Surrogate-model predictions

SiGe, ordered as zinc blende (the real alloy is random), B replacing a Ge atom beside Al replacing a Si atom / ML-HSE06 / binding energy evaluated at the valence band's top -0.31 eV
α-Al2O3, first-neighbour pair formed by Be on the Al sublattice and the Mg-on-Al substitution / surrogate HSE06 / binding energy (positive if they attract) (Be_Al(+1) + Mg_Al(-1) → Be_Al–Mg_Al(0)) 0.75 eV
C-type Y2O3, Be_Y-Si_Y complex / surrogate HSE06 / neutral complex dissociation energy 4.61 eV
zinc-blende GaP, complex of substitutional Se on the P sublattice and Te in place of one P atom / ML-estimated HSE06 / binding energy (Fermi level at the valence band's top) -0.37 eV
α-quartz SiO2, nearest-neighbor pair of a sodium atom at an interstitial site and interstitial nitrogen / estimated HSE06 / binding energy (positive if they attract) (N_i(+1) + Na_i(+1) → N_i–Na_i(+2)) -1.13 eV
anatase TiO2 [I41/amd], P at a Ti site paired with a Co interstitial / estimated HSE06 / binding energy of the complex formed via P_Ti(+1) + Co_i(+1) → P_Ti–Co_i(+2) 0.25 eV
baddeleyite-type HfO2, nearest-neighbor pair of a N atom at an interstitial site and K replacing a Hf atom / ML-estimated HSE06 / binding energy (positive if they attract) (K_Hf(-3) + N_i(-1) → K_Hf–N_i(-4)) -0.14 eV
silicon, interstitial Ni next to interstitial Si / ML-estimated HSE06 / binding energy (positive if they attract) (Ni_i(0) + Si_i(+2) → Ni_i–Si_i(+2)) 0.45 eV